| formula | symmetry | method | shear modulus [GPa] |
|---|---|---|---|
| NbPTe | Immm | ML-r2SCAN | 65 |